Estimates for ideal, clean interfaces

the cubic AgBr(100)/orthorhombic SrHfO3(101) interface was studied in estimated r²SCAN+rVV10, where its interface separation energy equals 1 J m-2. the orthorhombic BaAg2(011)/cubic InTe(100) interface was studied in estimated r²SCAN+rVV10, where its interface separation energy equals 0.98 J m-2. the hexagonal MgB2(10-11)/cubic HfRu(100) interface was studied in estimated r²SCAN+rVV10, where its interface separation energy equals 4.01 J m-2. R-3m Bi(01-12) on Pm-3m YMg(110) was studied in estimated r²SCAN+rVV10, where its interface separation energy equals 1.82 J m-2.